entry: K$_{8}$Zn$_{15.6}$Cu$_{2.4}$Sb$_{28}$ | ML-estimated longitudinal sound velocity | 3000 m/s

entry: Fe3P0.94S0.06 | ML-estimated bulk modulus K | 134 GPa